# Values estimated by a neural network (not first-principles results)

Within ML-r²SCAN+rVV10, the ordered In0.75Al0.25Bi(100) surface (space group P-43m) is found to have a work function φ of 4.18 eV.

Ga on Ti's site in TiO2 (space group Pbcn) was studied in ML-r²SCAN with HSE06 band edges (remark: further charges may be stable), where its (0/-) thermodynamic transition level above the valence band edge equals 0.69 eV.

Within ML-r²SCAN+rVV10 with HSE06 band edges, monolayer WSi2N4/Td-WTe2 (remark: this method failed a lab check) is found to have a Schottky barrier height for electrons of 1.58 eV.

Within ML-r²SCAN+rVV10, amorphous Ge32Te35Se33 (remark: a learned potential made the glass) is found to have a modulus of elasticity in tension of 19.2 GPa.

Within ML-r²SCAN+rVV10, BiCsTeS (space group P2_1/c) is found to have an estimated electronic band gap of 1.43 eV.

the Ba-I(110) surface was studied in ML-r2SCAN, where its E_surf equals 0.32 J/m^2.

Within ML-r²SCAN+rVV10, Sn3BaF7 (space group P1) is found to have a conduction-band effective mass of 1.22 mₑ.

Within ML-r²SCAN+rVV10 with HSE06 band edges, monolayer SnS2/Al(100) (remark: this method failed a lab check) is found to have a Schottky barrier height for electrons of 0.71 eV.

Within ML-r2SCAN, Nb2Ta4Gd2Ca3Si2N16 (space group I-4m2) is found to have a ΔH_f of -1.44 eV atom⁻¹.

Mn7Ge (space group Pm-3) was studied in ML-PBEsol, where its bulk modulus B_0 equals 243 GPa.

a film of cubic ScSe(100) on rhombohedral Bi2Te3(0001) was studied in ML-r²SCAN+rVV10 (remark: this method failed a lab check), where its ideal work of separation (W_sep) equals 0.57 J/m^2.

Si3Ir on amorphous SiO2 was studied in ML-r2SCAN (remark: a learned potential made the glass; this method failed a lab check), where its effective work function (EWF) equals 4.23 eV.

the Th2N2Se(21-30) surface (space group P6_3/mmc) (from the bulk band edges) was studied in ML-r2SCAN, where its ionization potential (IP) equals 3.94 eV.

InIrLa3 (space group C2/m) was studied in ML-r2SCAN, where its estimated electronic band gap equals 0.00 eV.

Within ML-HSE06, Cr on Ta's site in BiTaO4 (space group Pnna) (remark: further charges may be stable) is found to have a (0/-) thermodynamic transition level above the valence band edge of 1.45 eV.

Within ML-r²SCAN+rVV10 with HSE06 band edges, R-3m PtCoO2(0001) on Cmc21 Bi2GeO5(100) (remark: this method failed a lab check) is found to have a Schottky barrier height for electrons of 1.42 eV.

Within ML-HSE06 + SOC, the ZnxCd1−xSe (x = 0.25)/In0.5625Al0.4375As0.4375P0.5625 heterojunction on Zn0.25Cd0.75Se(001) (remark: this method failed a lab check) is found to have a conduction band discontinuity ΔE_c (positive if higher in In0.5625Al0.4375As0.4375P0.5625) of 0.57 eV.

Pb2MgTeO6 (space group C2/c) (at 300 K) was studied in ML-r2SCAN, where its lattice thermal conductivity κ_l in the absence of isotopic disorder equals 1.58 W m-1 K-1.

Within ML-r2SCAN, MgIn on Ge(111) is found to have a specific interfacial energy of 0.40 J/m^2.

the CrDyS3(101) surface (space group Pnma) (from the bulk band edges) was studied in ML-r2SCAN (remark: 4f levels left out), where its ionization potential (IP) equals 6.00 eV.

Within ML-r²SCAN with HSE06 band edges, F vacancy in KTlMgF4 (space group I4mm) (remark: further charges may be stable) is found to have a (0/-) thermodynamic transition level above the valence band edge of 4.72 eV.

Within ML-r2SCAN, NdPS4 (space group I4_1/acd) (remark: without LO-TO splitting) is found to have a highest Γ-point phonon frequency of 598 1/cm.

Within ML-r²SCAN+rVV10, non-crystalline 51.5Bi2O3-24.2GeO2-24.2TiO2 (mol%) (remark: a learned potential made the glass) is found to have a modulus of elasticity in tension of 54 GPa.

Within an ML model of the study of a defect (r²SCAN, against HSE06's band edges, with one trapped carrier's self-interaction removed), interstitial H (H_i) in RuCs4O4 (space group C2/m) (remark: further charges may be stable) is found to have an E_form (mid-gap Fermi level, growth conditions favoring the defect) of 0.69 eV.